Estimates for ideal, clean interfaces

ML-estimated r2SCAN+rVV10 run on P2/c Lu2WO6(101) with a R-3 MnTiO3(10-14) overlayer finished: interfacial work of separation = 1.87 J/m^2